# Machine-learning estimates for materials that may not exist (not calculations)

1. GeS$_2$ [P3$_1$21, no. 152], (0001) surface, from the bulk band edges: ML-r²SCAN+rVV10 IP 6.70 eV
2. Ir$_7$YbRa$_{24}$O$_{48}$ [P$\bar{1}$, no. 2]: ML-r²SCAN heat of formation -2.19 eV per atom